Estimates only: a machine-learned model predicted what each named method would give, and no value below is a calculation or measurement. Some random noise has been added.

Estimated HSE06 predicts the neutral-pair binding energy (positive when the pair is more stable than its separate neutral parts) for a defect pair in polar orthorhombic HfO2 with the F_i defect next to one Co atom in an interstitial position to be 4.6 eV.
Note on a vacant Al site as a nearest neighbour of the Nb_Al substitutional defect in wurtzite AlN: pair stabilization energy (energy saved by combining two neutral defects into a neutral complex) with estimated HSE06 is about 5.0 eV.
For Ta substituting for Si as a nearest neighbour of As occupying one N site in β-Si3N4, estimated HSE06 gives the binding energy (energy released when two neutral defects form a neutral pair) as 0.28 eV.
For the binding energy (drop in energy from two distant neutral defects to one neutral pair) of an extra Ru atom between lattice sites and the C interstitial on neighbouring sites in In2O3, estimated HSE06 yields about 1.3 eV.
In the estimated HSE06 description of Si on the O sublattice next to an interstitial Mo atom in litharge-type SnO (remark: all defects neutral), the defect-pair binding energy is about 1.94 eV.
The entry for interstitial Co next to an interstitial Nb atom in fluorite CeO2 records the estimated HSE06 binding energy (neutral pair relative to its separate neutral parts, positive if bound) as 0.7 eV.
Going by estimated HSE06, the binding energy (drop in energy from two distant neutral defects to one neutral pair) for HfSiO4 (I41/amd) containing a single N interstitial and the Mn interstitial as nearest neighbours should be 5.5 eV.
